All results below come from a machine-learned surrogate that estimates what the named method would give; none is a calculation or measurement. Some random noise has been added.

The surrogate r²SCAN prediction for the interface segregation energy (referenced to the dopant inside the semiconductor, negative if the best interface site attracts it) of one Al atom in place of a host Si atom located at the silicon(110)/cobalt disilicide (fluorite type) boundary (remark: an idealized interface) is about -1.4 eV.
For an overlayer of tin(100) on ceria(111) with Cr at a coverage of 1/3 ML at the buried interface (remark: this method failed a lab check: a work of adhesion's change between two substrates), surrogate r²SCAN+rVV10 gives the work of adhesion (energy per area to part the interface into relaxed surfaces, leaving the impurity where the energy is lower) as 1.26 J m-2.
For O_C-Ta_Si in 3C-SiC, we find the surrogate HSE E_bind (positive if bound) for neutral defects to be 1.2 eV.
The binding energy (positive if they attract) (between neutral defects) that surrogate HSE assigns to Ni on Ge's site next to interstitial S in zinc-blende SiGe (F-43m, an ordered alloy) is 1.3 eV.
For an interstitial Ta atom in the interfacial region of a-Nb$_{2}$O$_{5}$/silicon(001) (remark: an idealized interface; a learned potential made the glass), the solute segregation energy (energy with the dopant at its preferred interface site less that with it in the semiconductor) at the surrogate r²SCAN level of theory is -0.9 eV.
If you need the pair binding strength (energy by which the neutral pair lies below its separate neutral constituents) for Bi at a site normally held by Mo next to Li at a site normally held by Te in monolayer molybdenum ditelluride, surrogate HSE gives about 1.5 eV.
Surrogate r²SCAN puts the segregation energy per dopant atom for the a-Tm$_{0.7}$Al$_{0.3}$O$_{0.91}$N$_{0.39}$/SiGe$_{3}$(001) interface with Mn at an interstitial site (remark: an idealized interface; a learned potential made the glass) at about -2.6 eV.
Our surrogate r²SCAN estimate of the best-site segregation energy (interface minus semiconductor interior) for F at an interstitial site where zirconium meets silicon(111) (remark: an idealized interface) is -2.6 eV.
Entry for the niobium digermanide/germanium(110) heterointerface hosting P on the Ge sublattice (remark: an idealized interface): surrogate r²SCAN interface segregation energy (referenced to the dopant inside the semiconductor, negative if the best interface site attracts it) = about -1.2 eV.
With exchange and correlation described by surrogate HSE, the binding energy (neutral pair from neutral constituents, energy released on pairing) for a pair made of bismuth on the nitrogen site and palladium on the boron site in zincblende boron nitride is 2.7 eV.
The value we adopt for the surrogate r²SCAN+rVV10 relaxed work of adhesion of antimony(0001) deposited over S at an areal density of 13.7 nm^-2 on ruthenium diboride (110) (remark: this method has passed no lab check, and failed one on pairs that react) is about 0.7 J m-2.
Note on a layer of copper(001) on a substrate of polar orthorhombic hafnia-type hafnium oxide (110) with 0.58 ML of F sandwiched between them (remark: this method failed a lab check: a work of adhesion's change between two substrates): relaxed interfacial work of separation with surrogate r²SCAN+rVV10 is 1.5 J m-2.
In the case of H at an interstitial site placed at the Ru$_{2}$Si (Co2Si type)-on-SiGe(001) interface (remark: an idealized interface), the dopant segregation energy (best interface site relative to the semiconductor interior, negative if the interface is preferred) from surrogate r²SCAN is -1.2 eV.
What does surrogate r²SCAN give for the minimum segregation energy (interface minus semiconductor interior, at the most favourable site) of the vanadium/SiGe(110) interface with Ga on a host lattice site (remark: an idealized interface)? -1.04 eV.
